ML estimates for possibly hypothetical materials (not calculations)

the thallium copper nickel selenide Tl3Cu6NiSe10 [I4/mmm] was studied in ML-DFT-r2SCAN, where its intrinsic resistivity at 300 K equals 87 micro-ohm cm.
Within ML-DFT-r2SCAN, RuGe [Pnma] is found to have an intrinsic resistivity at 300 K of 53 micro-ohm cm.
the nickel magnesium nitride Ni3MgN [P31] was studied in ML-DFT-r2SCAN, where its intrinsic resistivity at 300 K equals 50 micro-ohm cm.
C2 Ga1 Ge1 Hf5 In1 [P2] was studied in ML-DFT-r2SCAN, where its intrinsic resistivity at 300 K equals 26.0 micro-ohm cm.